Calculated results with some random noise added

With approximate r²SCAN, we obtain for interstitial lanthanum diffusion in zinc telluride ZnTe (triply positive) (remark: The r2SCAN search in the smaller supercell gave a path whose top lies 0.3 eV above this path's highest saddle in that same cell) a migration barrier for 3D diffusion of 0.65 eV.
Calculations on In migration by the vacancy mechanism in TiO2 (space group I41/amd) (anatase, on Ti's site, paired with a vacancy of Ti, charge -5) with approximate r²SCAN (remark: The guest and the vacancy have formal charges of one sign, so they may repel, and be kept together only by the definition) yield a barrier to migration in the [0 1 0] direction of 1.94 eV.
With approximate r²SCAN, we obtain for diffusion of selenium-site oxygen via selenium vacancies in bulk 2H-Se2W (space group P63/mmc) (net charge 0) a (0 0 1) in-plane migration barrier of 3.23 eV.
Calculations on interstitial arsenic diffusion in corundum Al2O3 (space group R-3c) (net charge +5) with approximate r²SCAN (remark: r2SCAN's barrier changed by +0.56 eV from the smaller supercell to the larger, so it may not be converged in the cell's size) yield a migration barrier for 3D diffusion of 4.52 eV.